These calculated values have been blurred a little, so none is exact.

Using approximate HSE, we find that the energy relative to the main interface site (in place of Al, in the interior of In0.5Al0.5As) for Fe substituting for Al, Ga or In at the In0.5Al0.5As/In0.5Ga0.5As(001) interface (1.44 × 10¹⁴ atoms per square centimeter) is 0.1 eV.
For Sn replacing Ge or Si at the interface between Si0.5Ge0.5 and the Si(111) substrate (1.95 × 10¹⁴ atoms per square centimeter) (remark: the alloy is an ordered stand-in), the energy relative to the main interface site (in place of Ge, in the interior of Si0.5Ge0.5) at the approximate r²SCAN level of theory is 0.05 eV.
With exchange and correlation described by approximate HSE, the energy relative to the main interface site (as an interstitial, in the interface) for an interstitial chlorine atom at the interface of AlAs grown on (001)-oriented GaAs (1.56 × 10¹⁴ atoms per square centimeter) is 0.01 eV.
In approximate HSE, the energy relative to the main interface site (in place of As, in the first atomic layer of GaAs) associated with Te substituting for As or P at the In0.5Ga0.5P/GaAs(001) interface (1.56 × 10¹⁴ atoms per square centimeter) is -0.09 eV.
Approximate r²SCAN energy relative to the main interface site (in place of Si, in the second atomic layer of Si) for carbon occupying the silicon site at the interface of GaP grown on (001)-oriented silicon (1.69 × 10¹⁴ atoms per square centimeter): 0.0 eV.
The approximate r²SCAN result for the energy relative to the main interface site (in place of Si, in the sixth atomic layer of Si) of an interfacial Zn_Ge or Zn_Si defect in the Ge/Si(001) heterostructure (1.69 × 10¹⁴ atoms per square centimeter) is 0.77 eV.
The approximate r²SCAN functional places the energy relative to the main interface site (in place of Si, in the first atomic layer of Si) for N replacing Ge or Si at the interface between Si0.5Ge0.5 and the Si(001) substrate (1.69 × 10¹⁴ atoms per square centimeter) (remark: another sort of site lies lower; the alloy is an ordered stand-in) at about 0.08 eV.
In the case of the In0.25Ga0.75As/GaAs(001) heterojunction with an interfacial Se_As defect (1.56 × 10¹⁴ atoms per square centimeter), the energy relative to the main interface site (in place of As, in the second atomic layer of GaAs) from approximate HSE is 0.1 eV.
Question: For Ge on (001)-oriented Si0.25Ge0.75 with Zn occupying Ge or Si lattice sites at the interface (1.59 × 10¹⁴ atoms per square centimeter) (remark: the alloy is an ordered stand-in), what is the energy relative to the main interface site (in place of Ge, in the interior of Ge) in approximate r²SCAN? Answer: 0.00 eV.
The short answer is that the approximate HSE energy relative to the main interface site (in place of Ge, in the second atomic layer of Ge) for zinc occupying the germanium site at the interface of GaAs grown on (110)-oriented germanium (1.46 × 10¹⁴ atoms per square centimeter) is 0.14 eV.
The approximate HSE prediction for the energy relative to the main interface site (in place of Ga, in the fourth atomic layer of In0.5Ga0.5P) of Mg substituting for Al, Ga or In at the In0.5Al0.5P/In0.5Ga0.5P(001) interface (1.55 × 10¹⁴ atoms per square centimeter) is 0.05 eV.
For Mn in place of Ga or In at the interface of In0.25Ga0.75N on GaN(0001) (2.85×10¹⁴ per cm²) (remark: a nearly equal site gives another shift), the energy relative to the main interface site (in place of Ga, in the first atomic layer of GaN) expected from approximate r²SCAN is 0.05 eV.
System: Fe in place of Ga or In at the interface of In0.5Ga0.5P on GaAs(001) (1.56×10¹⁴ per cm²); functional: approximate r²SCAN; energy relative to the main interface site (in place of Ga, in the interior of In0.5Ga0.5P): 0.00 eV.
According to approximate r²SCAN, the energy relative to the main interface site (in place of Ge, in the interior of Si0.5Ge0.5) for B replacing Ge or Si at the interface between Si0.5Ge0.5 and the Si(111) substrate (1.95 × 10¹⁴ atoms per square centimeter) (remark: the alloy is an ordered stand-in) equals about -0.08 eV.
For interstitial chlorine at the interface of Si0.5Ge0.5 grown on (111)-oriented silicon (1.95 × 10¹⁴ atoms per square centimeter) (remark: the alloy is an ordered stand-in), approximate HSE gives the energy relative to the main interface site (as an interstitial, in the interior of Si) as about 0.24 eV.
